| Compound | Space group | Functional | Static electronic birefringence |
|---|---|---|---|
| Cd3Fe2Sn3B6O21 | P4mm | ML-r²SCAN shifted to the HSE06 gap | 0.035 |
| C11H11N5I5 | P-1 | ML-r²SCAN+rVV10 shifted to the HSE06 gap | 0.60 |
| Mg4OF6 | C2/c | ML-r²SCAN+U shifted to the HSE06 gap | 0.0079 |
| SiAg3TeAsO9 | P212121 | ML-r²SCAN shifted to the HSE06 gap | 0.028 |
| AgGaO2 | P63/mmc | ML-r²SCAN shifted to the HSE06 gap | 0.080 |
| Cs8SiHg4Ge3Te16 | C2 | ML-r²SCAN+rVV10 shifted to the HSE06 gap | 0.175 |
| Mo4SeS7 | P63mc | ML-r²SCAN+rVV10 shifted to the HSE06 gap | 0.82 |
| BiMg2O2(VO4) | P-3m1 | ML-r²SCAN shifted to the HSE06 gap | 0.079 |
| Li2CuSbS4 | I-42m | ML-r²SCAN shifted to the HSE06 gap | 0.137 |
| CsAlCdSb3O7F7 | P3m1 | ML-r²SCAN shifted to the HSE06 gap | 0.035 |
| Li2H2SeS | Ama2 | ML-r²SCAN shifted to the HSE06 gap | 0.083 |
| BaSi2O2N2 | Pbcn | ML-r²SCAN+U shifted to the HSE06 gap | 0.033 |
| SbMo2O8 | Cm | ML-r²SCAN shifted to the HSE06 gap | 0.088 |
| Ba6Co3FeO12 | C2 | ML-r²SCAN+U shifted to the HSE06 gap | 0.130 |
| Cs2AuBr | Cmcm | ML-r²SCAN+rVV10 shifted to the HSE06 gap | 0.53 |
| Ni7Co2O10 | P-1 | ML-r²SCAN+U shifted to the HSE06 gap | 0.036 |
| BaCaBeTe3 | Cmcm | ML-r²SCAN+rVV10 shifted to the HSE06 gap | 0.042 |
| CsTlAl2Cl8 | R-3 | ML-r²SCAN+rVV10 shifted to the HSE06 gap | 0.0042 |
| NaBr3O8 | P-4 | ML-r²SCAN shifted to the HSE06 gap | 0.137 |
| NaSnO(AsO4) | C2/c | ML-r²SCAN+rVV10 shifted to the HSE06 gap | 0.048 |
| CaSeV2O7 | P21/c | ML-r²SCAN+U shifted to the HSE06 gap | 0.132 |
| K2BiNpN4 | P2/m | ML-r²SCAN+rVV10 shifted to the HSE06 gap | 0.76 |
| CsMg2Br5 | Immm | ML-r²SCAN+rVV10 shifted to the HSE06 gap | 0.0198 |
| Na2Ca3Pd3F16 | P1 | ML-r²SCAN shifted to the HSE06 gap | 0.114 |
| NdSI | R-3m | ML-r²SCAN+rVV10 shifted to the HSE06 gap | 0.040 |
| InF3 | Pnma | ML-r²SCAN shifted to the HSE06 gap | 0.0074 |
| K7RbLi8Fe8H48 | P4/mmm | ML-r²SCAN shifted to the HSE06 gap | 0.030 |
| LiRb3S2 | C2/m | ML-r²SCAN+rVV10 shifted to the HSE06 gap | 0.0134 |
| Lu2OSeF2 | P63/m | ML-r²SCAN shifted to the HSE06 gap | 0.108 |
| C7H15F6N2O2Pu | P21 | ML-r²SCAN+rVV10 shifted to the HSE06 gap | 0.038 |
| YFeTeO6 | P-31c | ML-r²SCAN+U shifted to the HSE06 gap | 0.084 |
| AlBO3 | R-3c | ML-r²SCAN shifted to the HSE06 gap | 0.065 |